Calculated results with some random noise added

Compound & Space group & System & Functional & Remark & Result \\
\hline
hexagonal GaN & - & B on Ga's site next to interstitial Be & approximate HSE06 & - & binding energy (positive if they attract) (between neutral defects) 1.74 eV \\
monoclinic HfO2 & P21/c & complex of Ca substituting for Hf and a Sn_Hf substitution & approximate HSE06 & the host may rearrange around Ca_Hf–Sn_Hf(0); the host may rearrange around Ca_Hf(0) & pair binding energy at total charge 0 0.52 eV \\
4H-SiC & P63mc & B on Si's site next to Be on Si's site & approximate HSE06 & - & pair binding energy at total charge -2 -0.17 eV \\